{"formula": "Sr5ZrZn4", "sg": "P4/mmm", "xc": "ML-r2SCAN meta-GGA", "plasma frequency ω_p [eV]": 3.19}
{"formula": "Y4ZnTe2", "sg": "P1", "xc": "ML-r2SCAN meta-GGA", "ħω_p (r²SCAN) [eV]": 1.47}
{"formula": "La4IrIn", "sg": "F-43m", "xc": "ML-r2SCAN meta-GGA", "plasma frequency ω_p [eV]": 1.36}
{"formula": "Mg3Pt2Si", "sg": "Fd-3m", "xc": "ML-r2SCAN meta-GGA", "plasma frequency ω_p [eV]": 3.31}
{"formula": "Y3Pt2Ga2", "sg": "Immm", "xc": "ML-r2SCAN meta-GGA", "plasma frequency ω_p [eV]": 3.48}
{"formula": "Sc4Ir3Ag", "sg": "R-3m", "xc": "ML-r2SCAN meta-GGA", "plasma frequency ω_p [eV]": 4.35}
{"formula": "Mn4PdS8", "sg": "C2/m", "xc": "ML-r2SCAN, from the Fermi surface", "mean plasma energy ħω_p [eV]": 1.80}
{"formula": "NbPtSi", "sg": "Pnma", "xc": "ML-r2SCAN meta-GGA", "plasma frequency ω_p [eV]": 2.82}
{"formula": "Gd2CoSn6", "sg": "Cmmm", "xc": "ML-r2SCAN meta-GGA", "plasma frequency ω_p [eV]": 3.61}
{"formula": "Y2PdCo2", "sg": "Immm", "xc": "ML-r2SCAN meta-GGA", "plasma frequency ω_p [eV]": 2.32}
{"formula": "NbWIr4", "sg": "P4/mmm", "xc": "ML-r2SCAN meta-GGA", "plasma frequency ω_p [eV]": 6.06}
{"formula": "NdIr4As12", "sg": "Im-3", "xc": "ML-r2SCAN meta-GGA", "plasma frequency ω_p [eV]": 2.21}
{"formula": "MgZn2Ir3", "sg": "P4/mmm", "xc": "ML-r2SCAN meta-GGA", "plasma frequency ω_p [eV]": 7.46}
{"formula": "Y2ReB2", "sg": "Pnma", "xc": "ML-r2SCAN meta-GGA", "plasma frequency ω_p [eV]": 2.31}
{"formula": "Ba6Au2NS", "sg": "P21/c", "xc": "ML-r2SCAN+rVV10", "plasma frequency ω_p [eV]": 1.38}
{"formula": "Rh5Si3", "sg": "Pbam", "xc": "ML-r2SCAN meta-GGA", "plasma frequency ω_p [eV]": 2.58}
{"formula": "Sc4ZrSb5", "sg": "Immm", "xc": "ML-r2SCAN+rVV10", "plasma frequency ω_p [eV]": 3.05}
{"formula": "NbFeAl", "sg": "Amm2", "xc": "ML-r2SCAN meta-GGA", "plasma frequency ω_p [eV]": 1.78}
{"formula": "Zn6FeNi3Ir2", "sg": "I4/mmm", "xc": "ML-r2SCAN meta-GGA", "plasma frequency ω_p [eV]": 3.80}
{"formula": "BaMg4Ag4", "sg": "I4/m", "xc": "ML-r2SCAN meta-GGA", "plasma frequency ω_p [eV]": 4.72}
{"formula": "Hf6Ni2Sb3Ir", "sg": "P21/m", "xc": "ML-r2SCAN meta-GGA", "plasma frequency ω_p [eV]": 2.48}
{"formula": "Ni8Pt3Ga", "sg": "Cmme", "xc": "ML-r2SCAN meta-GGA", "plasma frequency ω_p [eV]": 4.58}
{"formula": "Mg3Rh2Ga4", "sg": "C2/m", "xc": "ML-r2SCAN meta-GGA", "plasma frequency ω_p [eV]": 4.50}
{"formula": "Sc4GeP5S2", "sg": "C2/m", "xc": "ML-r2SCAN meta-GGA", "plasma frequency ω_p [eV]": 3.29}
{"formula": "Pt5Sn2", "sg": "Ibam", "xc": "ML-r2SCAN meta-GGA", "plasma frequency ω_p [eV]": 3.60}
{"formula": "CaEuPd5Ge2", "sg": "P4/mmm", "xc": "ML-r2SCAN meta-GGA", "plasma frequency ω_p [eV]": 3.24}
{"formula": "Zr6V2CrSi6", "sg": "P4/mbm", "xc": "ML-r2SCAN meta-GGA", "plasma frequency ω_p [eV]": 1.80}
{"formula": "MnTaMo2", "sg": "F-43m", "xc": "ML-r2SCAN meta-GGA", "plasma frequency ω_p [eV]": 4.12}
{"formula": "Hf8Al3Zn2B6Ir15", "sg": "P4mm", "xc": "ML-r2SCAN meta-GGA", "ħω_p (r²SCAN) [eV]": 3.27}
{"formula": "Y2CuGeBi", "sg": "P63/mmc", "xc": "ML-r2SCAN, from the Fermi surface", "mean plasma energy ħω_p [eV]": 1.93}
{"formula": "Ag16Bi2Br29", "sg": "I41md", "xc": "ML-r2SCAN+rVV10", "plasma frequency ω_p [eV]": 0.93}
{"formula": "Pr2Ge3Al4Pd", "sg": "P-4m2", "xc": "ML-r2SCAN meta-GGA", "plasma frequency ω_p [eV]": 4.08}